- cubic NbN(100) on an InSb(110) substrate: ML-r²SCAN+rVV10 (remark: this method failed a lab check) work of separation 0.95 J m-2
- Zr3Cu2I5BrF2 [P-1]: ML-r²SCAN estimated electronic band gap 0.82 eV
- ZnO(000-1) with an Y3Si5 overlayer: ML-r²SCAN γ_int -4.40 J m-2
- BaCu2O4 [P4/mnc], Au at an interstitial site (Au_{i}): an ML model of the study of a defect (r²SCAN, against HSE06's band edges) (remark: further charges may be stable) formation energy of the defect with the Fermi level at mid-gap, under growth conditions that favour it 1.93 eV
- ordered MgZn0.875Hg0.125PdF6 [P42nm]: ML-r²SCAN effective mass of a hole (m*_h) 14.0 m0
- Ge [Pm-3n], (110) surface, from the bulk band edges: ML-HSE ionisation energy 5.13 eV
- F8K3 [P21/c]: ML-HSE high-frequency dielectric constant 2.21
- Pt2Ta [P63/mmc], single Pt ↔ Ta site swap, charge: 0: ML-r²SCAN E_f (close antisite pair) 2.02 eV
- ordered Hf0.5Zr0.5O [P-6]: ML-r²SCAN E_f -2.83 eV atom⁻¹
- Al0.375Ga0.625As0.6875P0.3125/AlAsSb (Sb fraction 0.5625) heterojunction on a (001) AlAs0.75Sb0.25 substrate: ML-HSE06 + spin-orbit coupling (remark: this method failed a lab check) valence-band edge of Al0.375Ga0.625As0.6875P0.3125 above that of AlAs0.4375Sb0.5625 -0.31 eV
- B12Li5Si2 [P-6m2]: ML-r²SCAN resistivity ρ at 300 K 12.7 μΩ-cm
- Ga2N [I-42d]: ML-GGA-PBEsol estimated electronic band gap 0.00 eV
- Ag19Cu21 (010) surface [P1]: ML-r²SCAN γ_surf 1.16 J m-2
- Cmcm DyCl3(021) on P21/m HfTe3(001): ML-r²SCAN+rVV10 (remark: this method failed a lab check) work of separation 0.18 J m-2
- AgCeSTe [R-3m], carriers: holes: ML-HSE06 with spin-orbit coupling where it matters, averaged at 300 K, over all directions average hole effective mass (HSE06) 6.9 m0
- ordered Cd0.75Zn0.25Se [P-43m], substitutional Ca impurity at the Cd site (Ca_{Cd}): ML-HSE (remark: further charges may be stable) E(0/-1) - E_VBM 2.45 eV
- TiNi2Ga on AlGaN2(10-10): ML-r²SCAN γ_int 1.02 J m-2
- Ir2NiSr2 [Immm]: ML-r²SCAN estimated electronic band gap 0.00 eV
- BiO11Sr2V3 [P-1], substitutional N impurity at the O site (N_{O}): ML-r²SCAN with HSE06 band edges (remark: further charges may be stable) E(+1/0) - E_VBM 1.34 eV
- As6K18PdPt2 [R-3m], neutral K vacancy (V_{K}), K-rich: ML-r²SCAN E_f 0.61 eV
- K2GeIn2O6 [Cmcm], temperature: 300: ML-r²SCAN average LTC at 300 K excluding isotope scattering, from r2SCAN Boltzmann transport calculations 4.1 W/(m·K)
- YCu2 on GaP(001): ML-r²SCAN with HSE06 band edges (remark: this method failed a lab check) φ_Bn 0.86 eV
- Rh(001) on B-ended Mo2B(001) (CuAl2 structure): ML-r²SCAN+rVV10 (remark: this method failed a lab check) work of separation 5.35 J m-2
- In2WN4 [Pnma]: ML-r²SCAN average LTC at 300 K excluding isotope scattering, from r2SCAN Boltzmann transport calculations 13.0 W/(m·K)
- Cl4CuH12N2P12 [P-1]: ML-r²SCAN+rVV10 CBM effective mass 16.8 m0
- Ba3P2O8(0001)/AcBr3(10-10) heterostructure: ML-r²SCAN+rVV10 with HSE06 band edges valence-band edge of Ba3P2O8 above that of AcBr3 2.23 eV
- CsNdSe2 [R-3m], Cs vacancy (V_{Cs}), in the growth that favours it most: ML-r²SCAN+rVV10 with HSE06 band edges (remark: further charges may be stable) ΔH_f (E_F = E_VBM + E_g/2) 0.11 eV
- NaNbO3/YScO3 on LaAlO3(001): an ML model of a dielectric-dependent hybrid + spin-orbit coupling (remark: this method failed a lab check) conduction-band edge of YScO3 above that of NaNbO3 3.50 eV
- BaZrO3(110)/BiYO3(010) [Cc] heterostructure: ML-r²SCAN+rVV10 with HSE06 band edges valence-band edge of BaZrO3 above that of BiYO3 -0.52 eV
- Rb3S6SbY2 [C2/m]: ML-r²SCAN+rVV10 CBM effective mass 0.86 m0
- amorphous Al44Ta30La26 oxide: an ML model of a learned potential mass density ρ_m 5.78 g/cm3
- As3In4Se4 (10-13) surface [P-3]: ML-r²SCAN+rVV10 γ_surf 0.45 J m-2